Estimated by a model fitted to DFT

ML-estimated r2SCAN+rVV10 gives fcc silver(100)/hexagonal copper aluminum oxide (10-10) (remark: this method failed a lab check: work of separation) a work of interfacial separation of 0.78 J m⁻². ML-estimated r2SCAN+rVV10 predicts that strontium(111)/scandium nitride (001) (rock salt structure) (remark: this method failed its lab check) has a work of separation (WoS) of 0.68 J m⁻². ML-estimated r2SCAN+rVV10 predicts that Fm-3m PtSn2(111) on Fm-3m Pt(111) has a work of interfacial separation of 2.64 J m⁻². ML-estimated r2SCAN+rVV10 predicts that cubic TaIr3(100)/orthorhombic palladium diselenide (001) (remark: this method failed a lab check: work of separation) has a work of interfacial separation of 2.58 J m⁻². ML-estimated r2SCAN+rVV10 gives orthorhombic Ru5Si3(100)/cubic rubidium fluoride (100) (remark: this method failed a lab check: work of separation) a work of interfacial separation of 0.63 J m⁻². ML-estimated r2SCAN+rVV10 gives hexagonal tantalum disulfide (0001)/hexagonal scandium diboride (11-20) a work of interfacial separation of 1.7 J m⁻². ML-estimated r2SCAN+rVV10 predicts that Pm-3m YPt3(100) on Ibam SiSe2(110) (remark: this method failed a lab check: work of separation) has a work of interfacial separation of 0.99 J m⁻². ML-estimated r2SCAN+rVV10 gives tetragonal BaNb4O6(001)/tetragonal silver gallium sulfide (101) (remark: this method failed a lab check: work of separation) a work of interfacial separation of 0.87 J m⁻². ML-estimated r2SCAN+rVV10 gives tetragonal VNi3(101)/hexagonal yttrium diboride (10-11) a work of interfacial separation of 4.28 J m⁻². ML-estimated r2SCAN+rVV10 gives fcc silver(111)/tetragonal BaHfN2(001) (remark: this method failed a lab check: work of separation) a work of interfacial separation of 0.85 J m⁻². ML-estimated r2SCAN+rVV10 gives orthorhombic Ca3VN3(001)/orthorhombic Bi2GeO5(110) a work of interfacial separation of 1.82 J m⁻². ML-estimated r2SCAN+rVV10 gives cubic niobium carbide (100)/monoclinic zirconium tritelluride (001) a work of interfacial separation of 0.75 J m⁻². ML-estimated r2SCAN+rVV10 predicts that cubic iridium(100)/tetragonal Cu2CdSiTe4(103) (remark: this method failed a lab check: work of separation) has a work of interfacial separation of 3.17 J m⁻². ML-estimated r2SCAN+rVV10 gives fcc aluminum(100)/stannite Cu2CdSnTe4(001) (remark: this method failed a lab check: work of separation) a work of interfacial separation of 0.92 J m⁻². ML-estimated r2SCAN+rVV10 predicts that tetragonal AlInP2(001) [zincblende (100)]/tetragonal Ba3In2O6(001) has a work of interfacial separation of 0.98 J m⁻². ML-estimated r2SCAN+rVV10 predicts that hexagonal BaAgP(0001)/tetragonal magnesium hydride (100) has a work of interfacial separation of 0.48 J m⁻². ML-estimated r2SCAN+rVV10 gives cubic cesium tellurium chloride (110)/rhombohedral germanium telluride (11-20) a work of interfacial separation of 0.23 J m⁻². ML-estimated r2SCAN+rVV10 predicts that cubic iridium(111)/cubic argon(100) (remark: this method failed a lab check: work of separation) has a work of interfacial separation of 0.25 J m⁻². ML-estimated r2SCAN+rVV10 predicts that antifluorite dirhodium phosphide (110)/hexagonal molybdenum disulfide (0001) (remark: this method failed a lab check: work of separation) has a work of interfacial separation of 1.02 J m⁻². ML-estimated r2SCAN+rVV10 predicts that tetragonal dicobalt boride (110)/hexagonal strontium(10-10) has a work of interfacial separation of 3.11 J m⁻². ML-estimated r2SCAN+rVV10 predicts that α-Ti3SiC2(0001)/cubic ceria(110) (remark: this method failed a lab check: work of separation) has a work of interfacial separation of 3.39 J m⁻². ML-estimated r2SCAN+rVV10 gives orthorhombic Pd2B(010)/tetragonal tantalum arsenide (001) a work of interfacial separation of 3.77 J m⁻². ML-estimated r2SCAN+rVV10 gives orthorhombic Hf3AlN(010)/silica(101) [I-42d] (remark: this method failed a lab check: work of separation) a work of interfacial separation of 3.05 J m⁻². ML-estimated r2SCAN+rVV10 predicts that monoclinic Nb2Se(100)/hexagonal molybdenum ditelluride (0001) (remark: this method failed a lab check: work of separation) has a work of interfacial separation of 0.81 J m⁻². ML-estimated r2SCAN+rVV10 gives P21/c Pb2O3(100) on P21/c LaTaO4(100) a work of interfacial separation of 1.53 J m⁻². ML-estimated r2SCAN+rVV10 gives cubic barium stannate (100)/cubic strontium oxide (100) a work of interfacial separation of 1.23 J m⁻². ML-estimated r2SCAN+rVV10 gives bcc vanadium(111)/tetragonal Ba2HfS4(001) (remark: this method failed a lab check: work of separation) a work of interfacial separation of 1.73 J m⁻². ML-estimated r2SCAN+rVV10 gives trigonal dititanium oxide (01-11)/rhombohedral aluminum carbide (0001) (remark: this method failed a lab check: work of separation) a work of interfacial separation of 1.76 J m⁻². ML-estimated r2SCAN+rVV10 predicts that tetragonal calcium hydride chloride (001)/cubic titanium nickel tin (100) has a work of interfacial separation of 0.36 J m⁻². ML-estimated r2SCAN+rVV10 predicts that cubic FeNi3(111)/orthorhombic silicon diselenide (010) (remark: this method failed a lab check: work of separation) has a work of interfacial separation of 1.85 J m⁻². ML-estimated r2SCAN+rVV10 predicts that cubic SrHg(110)/cubic strontium titanate (110) (remark: this method failed a lab check: work of separation) has a work of interfacial separation of 1.63 J m⁻². ML-estimated r2SCAN+rVV10 gives cubic Ir3Ge7(110)/trigonal Zr5Te6(10-11) a work of interfacial separation of 1.53 J m⁻².